Machine-learning estimates, not calculations

Crystal	Space group	System	Method	Remark	Result
4H-SiC	-	O-on-C substitution adjacent to a Cl-on-C substitution (O<sub>C</sub>–Cl<sub>C</sub>)	surrogate DFT-HSE06	shallow levels aren't counted	charge-state transition level (0/+) referenced to the VBM 2.56 eV
α-Ge	-	interstitial N adjacent to substitutional Ga (N<sub>i</sub>–Ga<sub>Ge</sub>)	estimated DFT-HSE06	shallow levels aren't counted	charge-state transition level (-/0) referenced to the VBM 0.7 eV
cuprite Cu<sub>2</sub>O	-	O self-interstitial adjacent to interstitial Co (O<sub>i</sub>–Co<sub>i</sub>)	surrogate DFT-HSE06	shallow levels aren't counted	charge-state transition level (+/2+) referenced to the VBM 0.08 eV
monoclinic HfO<sub>2</sub>	P2<sub>1</sub>/c	Y-on-Hf substitution adjacent to a B-on-Hf substitution (Y<sub>Hf</sub>–B<sub>Hf</sub>)	surrogate DFT-HSE06	shallow levels aren't counted	charge-state transition level (2-/0) referenced to the VBM 1.4 eV
Si-I	-	interstitial K adjacent to substitutional Au (K<sub>i</sub>–Au<sub>Si</sub>)	surrogate DFT-HSE06	shallow levels aren't counted	charge-state transition level (0/+) referenced to the VBM 0.27 eV
alpha-quartz SiO<sub>2</sub>	P3<sub>2</sub>21	interstitial vanadium adjacent to a Zr-on-Si substitution	estimated DFT-HSE06	shallow levels aren't counted	charge-state transition level (0/+) referenced to the VBM 5.28 eV
zinc-blende GaAs	F-43m	Fe on Ga's site next to a vacancy of As	ML-estimated DFT-HSE06	shallow levels aren't counted	charge-state transition level (0/2+) referenced to the VBM 0.19 eV
cubic Sc<sub>2</sub>O<sub>3</sub>	Ia-3	Si-on-Sc substitution adjacent to an I-on-O substitution (Si<sub>Sc</sub>–I<sub>O</sub>)	ML-predicted DFT-HSE06	shallow levels aren't counted	charge-state transition level (2-/0) referenced to the VBM 5.24 eV
cubic diamond (C)	-	interstitial Ni adjacent to substitutional B (Ni<sub>i</sub>–B<sub>C</sub>)	ML-predicted DFT-HSE06	shallow levels aren't counted	charge-state transition level (0/+) referenced to the VBM 0.24 eV
baddeleyite (ZrO<sub>2</sub>)	-	Mo-on-Zr substitution adjacent to a Mo-on-Zr substitution (Mo<sub>Zr</sub>–Mo<sub>Zr</sub>)	estimated DFT-HSE06	shallow levels aren't counted	charge-state transition level (2+/3+) referenced to the VBM 2.49 eV
sinoite (Si<sub>2</sub>N<sub>2</sub>O)	-	Zn-on-Si substitution adjacent to a C-on-N substitution (Zn<sub>Si</sub>–C<sub>N</sub>)	ML-estimated DFT-HSE06	shallow levels aren't counted	charge-state transition level (+/2+) referenced to the VBM 0.74 eV
w-AlN	-	Ta-on-Al substitution adjacent to a Sc-on-Al substitution (Ta<sub>Al</sub>–Sc<sub>Al</sub>)	ML-predicted DFT-HSE06	shallow levels aren't counted	charge-state transition level (2-/-) referenced to the VBM 5.46 eV
corundum (Al<sub>2</sub>O<sub>3</sub>)	-	interstitial C adjacent to a Zn-on-Al substitution (C<sub>i</sub>–Zn<sub>Al</sub>)	ML-predicted DFT-HSE06	shallow levels aren't counted	charge-state transition level (-/0) referenced to the VBM 4.44 eV
rutile SnO<sub>2</sub>	P4<sub>2</sub>/mnm	Zn-on-Sn substitution adjacent to a P-on-Sn substitution (Zn<sub>Sn</sub>–P<sub>Sn</sub>)	estimated DFT-HSE06	shallow levels aren't counted	charge-state transition level (-/0) referenced to the VBM 1.11 eV
wurtzite BeO	P6<sub>3</sub>mc	Ni-on-Be substitution adjacent to a B-on-Be substitution (Ni<sub>Be</sub>–B<sub>Be</sub>)	ML-estimated DFT-HSE06	shallow levels aren't counted	charge-state transition level (0/+) referenced to the VBM 5.19 eV
wurtzite GaN	P63mc	Ag on Ga's site next to B on Ga's site	ML-estimated DFT-HSE06	shallow levels aren't counted	charge-state transition level (0/+) referenced to the VBM 0.26 eV